Estimated by a model fitted to DFT

Crystal	Space group	System	Functional	Remark	Result
α-alumina	R3̄c, No. 167	In-Ga pair (In_{Al}–Ga_{Al})	ML-HSE06	-	complex binding energy (Ga_{Al}⁰ + In_{Al}⁰ → (Ga_{Al}-In_{Al})⁰, positive = bound) 0 eV
aluminum nitride	-	Sn-Ca pair (Sn_{Al}–Ca_{Al})	surrogate HSE06	-	complex binding energy (Ca_{Al}⁺ + Sn_{Al}⁺ → (Ca_{Al}-Sn_{Al})²⁺, positive = bound) -0.2 eV
tetragonal zirconia	-	Crᵢ migration, q = +2	ML-estimated HSE06	-	migration barrier 2.28 eV
4H-silicon carbide	-	Cu-Be pair (Cuᵢ–Be_{Si})	ML-predicted HSE06	-	complex binding energy (Be_{Si}⁻ + Cuᵢ⁺ → (Be_{Si}-Cuᵢ)⁰, positive = bound) 1.7 eV
gallium arsenide	-	vacancy-La pair (V_{Ga}–La_{Ga})	ML-HSE06	shallow levels aren't counted	(0/-) charge transition level above the VBM 0.26 eV
zinc-blende SiGe	F-43m	interstitial Co next to interstitial O, an ordered alloy	surrogate HSE06	-	complex binding energy (Fermi energy at the valence band edge, positive = bound) 0.38 eV
cubic diamond (carbon)	-	Cu-O pair (Cuᵢ–O_{C})	estimated HSE06	shallow levels aren't counted	(0/-) charge transition level above the VBM 3.2 eV
baddeleyite-type hafnium oxide	-	Si-As pair (Si_{Hf}–As_{Hf})	ML-HSE06	-	complex binding energy (As_{Hf}⁺ + Si_{Hf}⁰ → (As_{Hf}-Si_{Hf})⁺, positive = bound) 0.71 eV